Predictions of a model fitted to DFT for materials that may not exist:

Compound & Space group & Functional & Electron band mass [m_0] \\
\hline
orthorhombic NbO(VO$_4$) & Pnma & ML-DFT (r2SCAN) & 0.82 \\